Values estimated by a neural network for known or invented materials (not first-principles results):

ML-r2SCAN meta-GGA run on PdCuO3 (space group Pnma) finished: hole eff. mass = 3 m_e
ML-r2SCAN+rVV10 with HSE06 band edges run on P-3m1 PtSe2(0001) on Pnma Bi2S3(100) (remark: this method failed a lab check) finished: n-type Schottky barrier = 0.4 eV